Estimates, from a fitted model

For each compound: ML-estimated lattice constant a [Å]; ML-estimated melting point [K]
MoNiAs (space group P-62m) is 6.36, 1500
BaSnCuB2 (space group I4mm) is 4.334, 1400
ZnIr (space group Pm-3m) is 2.804, 1700
CuDy4Ga12 (space group Im-3m) is 8.16, 1300
TbAl4Sn2Ag (space group R-3m) is 4.317, 1100
Mn2Pd0.25Zn0.75 (space group P63/mmc) is 4.277, 1300
Al0.75Fe0.25AgO2 (space group P63/mmc) is 3.229, 1600
Li6CsTaO6 (space group R-3m) is 6.56, 1400
Al2Ni (space group Fm-3m) is 5.705, 1500
CuB6F6 (space group Pa-3) is 9.76, 610
Ba2Cu6P5 (space group I4/mmm) is 4.227, 1300
Ba3FeOs0.08Ir1.92O8.5 (space group P63/mmc) is 5.563, 1700
Pb3Cu2TeS6 (space group P-62m) is 8.79, 890
Ge3RhF (space group I4mm) is 5.469, 920
Lu1.6335Ga0.0165Ir21S6 (space group Fm-3m) is 8.08, 2100
Mn2.78Mg0.05O4 (space group Fd-3m) is 9.07, 1800
Rb1.5Cs0.5PtI6 (space group Fm-3m) is 11.12, 730
Zr0.55Fe2.45 (space group Fd-3m) is 7.46, 1800
Lu4NiHg (space group F-43m) is 12.73, 1300
ScCu6Sn6 (space group P6/mmm) is 6.53, 980
Na2SnN2 (space group I4/mmm) is 3.620, 1200
GdIn3Pb2O8 (space group Pn-3m) is 9.23, 1600
SmPd3O4 (space group Pm-3n) is 5.927, 1800
Na0.98Eu0.6Co0.4O2 (space group R-3m) is 3.985, 1600